Machine-learning estimates, not calculations

We ran ML-HSE06 on Ge on Si's site next to Mg on C's site in 4H-SiC (remark: shallow levels aren't counted) and found that its position of the +2/+1 level above the VBM is 0.62 eV.
We ran ML-DFT-HSE06 on C on Ge's site next to interstitial vanadium (V, which isn't a vacancy) in diamond-cubic Ge (Fd-3m) (remark: shallow levels aren't counted) and found that its (2+/+) thermodynamic transition level above the valence band edge is 0.16 eV.
We ran ML-HSE06 on the F_i-Na_i pair in silicon (remark: shallow levels aren't counted) and found that its transition level above valence band (+2/0) is 0.32 eV.
When Cl on the S site paired with substitutional Cl on the S sublattice in sphalerite (ZnS) is calculated with ML-predicted HSE06 (remark: shallow levels aren't counted), the transition level above valence band (+2/0) is 3.22 eV.
We ran ML-estimated HSE06 on lithium substituting for aluminum next to rhenium on the aluminum site in α-Al2O3 (remark: shallow levels aren't counted) and found that its +1/0 ionization level above the VBM is 1.85 eV.
When the Y_Si-Cu_i pair in α-quartz SiO2 is calculated with estimated HSE06 (remark: shallow levels aren't counted), the energy of the +2/+1 transition above the valence band top is 0.36 eV.
When Hf at a site normally held by Zn as a nearest neighbour of the Ti_Zn substitutional defect in zinc-blende ZnSe is calculated with estimated HSE06 (remark: shallow levels aren't counted), the transition level above valence band (+3/+2) is 0.8 eV.
When a complex of aluminum at a tungsten site and a Mo_W substitution in 2H-WSe2 is calculated with ML-predicted HSE06 (remark: shallow levels aren't counted), the (-1/-2) level measured from the valence band maximum is 0.59 eV.
When a single Ni interstitial next to the Si_As substitutional defect in zinc-blende GaAs (F-43m) is calculated with ML-estimated HSE06 (remark: shallow levels aren't counted), the transition level above valence band (0/-1) is 0.57 eV.
When the Ca_Mo-P_S pair in 2H-MoS2 (P63/mmc) is calculated with surrogate HSE06 (remark: shallow levels aren't counted), the (-1/-2) level measured from the valence band maximum is 1.06 eV.
When one Hf atom in place of a host In atom immediately neighbouring K at a site normally held by In in bixbyite In2O3 is calculated with ML-HSE06 (remark: shallow levels aren't counted), the +1/0 ionization level above the VBM is 0.59 eV.
We ran ML-estimated HSE06 on the first-neighbour pair formed by Sn at a site normally held by Si and the S_Si substitutional defect in zinc-blende SiGe (an ordered alloy) (remark: shallow levels aren't counted) and found that its +2/+1 ionization level above the VBM is 0.44 eV.